According to ML-r2SCAN, Na6Ag3Ge10N5 in I-42d, #122 has an absorption cross section per unit volume of a small sphere in water from 700 to 1350 nm of 8.3 μm²/μm³.